## interface of ZnSTe (43.75% Te) with Ge grown on GaAs(001)
ML-HSE06 with spin–orbit coupling results
estimated band gap of ZnS0.5625Te0.4375: 2.12 eV

## interface of InAsP (6.25% P) with InPSb (25% Sb) grown on GaSb(001)
ML-HSE06 with spin–orbit coupling results
estimated band gap of InAs0.9375P0.0625: 0.303 eV

## interface of MgZnO (25% Mg) with InGaN (18.75% In) grown on ZnO(0001)
ML-HSE06 with spin–orbit coupling results
estimated band gap of Mg0.25Zn0.75O: 3.11 eV

## interface of AlSb with CdSe grown on In0.875Al0.125As(001)
ML-HSE06 with spin–orbit coupling results
estimated band gap of AlSb: 1.39 eV

## ZnS0.5Te0.5/ZnS0.375Te0.625 on InP(001)
ML-HSE06 with spin–orbit coupling results
estimated band gap of ZnS0.5Te0.5: 2.02 eV

## AlAs0.0625Sb0.9375/In0.1875Al0.3125Ga0.5As0.375Sb0.625 on GaSb(001)
ML-HSE06 with spin–orbit coupling results
estimated band gap of AlAs0.0625Sb0.9375: 1.50 eV

## interface of In0.125Ga0.875As0.1875Sb0.8125 with InAlAs (81.25% In) grown on GaSb(001)
ML-HSE06 with spin–orbit coupling results
estimated band gap of In0.125Ga0.875As0.1875Sb0.8125: 0.343 eV

## interface of In0.5Al0.0625Ga0.4375As with In0.3125Al0.6875As0.875Sb0.125 grown on InP(001)
ML-HSE06 with spin–orbit coupling results
estimated band gap of In0.5Al0.0625Ga0.4375As: 0.73 eV

## interface of InAs with GaAs grown on Ge(110)
ML-HSE06 with spin–orbit coupling results
estimated band gap of InAs: 0.309 eV

## interface of MgSSe (18.75% Se) with InAlP (50% In) grown on InP(001)
ML-HSE06 with spin–orbit coupling results
estimated band gap of MgS0.8125Se0.1875: 3.77 eV

## interface of SiGe (96.875% Ge) with SiGe (31.25% Ge) grown on GaSb(001)
ML-HSE06 with spin–orbit coupling results
estimated band gap of Si0.03125Ge0.96875: 0.139 eV

## interface of GaAsSb (37.5% Sb) with CdS grown on AlAs0.4375Sb0.5625(001)
ML-HSE06 with spin–orbit coupling results
estimated band gap of GaAs0.625Sb0.375: 0.511 eV

## In0.25Ga0.75As/Al0.875Ga0.125As0.8125P0.1875 on GaSb(001)
ML-HSE06 with spin–orbit coupling results
estimated band gap of In0.25Ga0.75As: 0.241 eV

## interface of In0.1875Al0.3125Ga0.5As with AlGaAs (18.75% Al) grown on GaSb(001)
ML-HSE06 with spin–orbit coupling results
estimated band gap of In0.1875Al0.3125Ga0.5As: 0.535 eV

## interface of CdSe with Hg0.625Mg0.375Se0.5Te0.5 grown on Zn0.75Mg0.25Te(110)
ML-HSE06 with spin–orbit coupling results
estimated band gap of CdSe: 1.33 eV

## interface of SiGe (50% Ge) with AlAs grown on Ge(001)
ML-HSE06 with spin–orbit coupling results
estimated band gap of Si0.5Ge0.5: 0.75 eV

## interface of InGaAs (25% In) with In0.1875Ga0.8125As0.625P0.375 grown on In0.375Al0.625As(001)
ML-HSE06 with spin–orbit coupling results
estimated band gap of In0.25Ga0.75As: 0.74 eV

## interface of InGaSb (25% In) with In0.0625Al0.9375As0.25Sb0.75 grown on InAs(001)
ML-HSE06 with spin–orbit coupling results
estimated band gap of In0.25Ga0.75Sb: 0.409 eV

## interface of GaAsP (12.5% P) with MgSTe (56.25% Te) grown on Si0.75Ge0.25(001)
ML-HSE06 with spin–orbit coupling results
estimated band gap of GaAs0.875P0.125: 1.42 eV

## interface of InGaP (68.75% In) with InAlAs (25% In) grown on GaAs(110)
ML-HSE06 with spin–orbit coupling results
estimated band gap of In0.6875Ga0.3125P: 1.70 eV

## interface of SiGe (12.5% Ge) with SiGe (75% Ge) grown on Si0.75Ge0.25(001)
ML-HSE06 with spin–orbit coupling results
estimated band gap of Si0.875Ge0.125: 0.99 eV

## In0.25Al0.75As0.875Sb0.125/Al0.3125Ga0.6875P0.125Sb0.875 on ZnSe(110)
ML-HSE06 with spin–orbit coupling results
estimated band gap of In0.25Al0.75As0.875Sb0.125: 1.32 eV

## Hg0.0625Cd0.9375S/ZnS0.625Te0.375 on Hg0.0625Cd0.9375S(001)
ML-HSE06 with spin–orbit coupling results
estimated band gap of Hg0.0625Cd0.9375S: 1.97 eV

## interface of InAs with In0.6875Al0.3125As0.5P0.5 grown on InP(001)
ML-HSE06 with spin–orbit coupling results
estimated band gap of InAs: 0.325 eV